* bilayer Cu2Te5: ML-r2SCAN+rVV10 (remark: this method failed a lab check) work of adhesion 0.440 J/m^2